According to ML-r2SCAN meta-GGA, a PtCoO2 contact on Ge (111) has an interface energy of -1.96 J/m². According to ML-r2SCAN meta-GGA, NbZn3 on BAs(001) has an interface energy of 1.08 J/m². According to ML-r2SCAN meta-GGA, a Zr5Ge3 contact on InGaP2 (001) has an interface energy of -0.32 J/m². At the ML-r2SCAN meta-GGA level, a RhSn2 contact on AlSb (110) shows an interface energy of 0.59 J/m².